Crystal & Space group & Case & Theory & Remark & Result \\
\hline
VS$_{2}$ contact to 1L-phosphorene & - & - & ML-r2SCAN+rVV10 & - & unrelaxed interfacial cleavage energy 0.33 J/m2 \\
Au & Fm$\bar{3}$m, cubic & ruthenium dissolved at low concentration & ML-r²SCAN & - & solution energy referenced to the solute's elemental chemical potential 1.41 eV \\
a-HfO$_{2}$-ZrO$_{2}$-Ta$_{2}$O$_{5}$-SiO$_{2}$ (molar ratio 63.4:25.8:7.5:3.2) & - & - & ML-r2SCAN with HSE06's shift & a learned potential made the glass; this method failed a lab check & predicted band gap energy by the Tauc method 5.04 eV \\
rock-salt HoS(100) on cubic TiN(100) & - & - & ML-r2SCAN+rVV10 & this method failed a lab check & ideal work of separation 1.02 J/m2 \\
a-SiO$_{2}$-K$_{2}$O-Na$_{2}$O (molar ratio 80.2:15:4.8) & - & - & ML-r²SCAN & a learned potential made the glass & DC dielectric constant 5.52 \\
Mg$_{3}$As$_{2}$PN$_{9}$ & Cmcm, orthorhombic & - & ML-r2SCAN+rVV10 & - & formation energy from the elements -0.49 eV/atom \\
a-Ge$_{62}$Te$_{34}$Sb$_{4}$ & - & - & ML-r2SCAN+rVV10 & a learned potential made the glass & dens. 5.46 g/cm³ \\
gallium aluminum phosphide (GaAl$_{3}$P$_{4}$) & Pmn2$_{1}$, orthorhombic & - & ML-QSGW & - & predicted E$_{g}$ 3.03 eV \\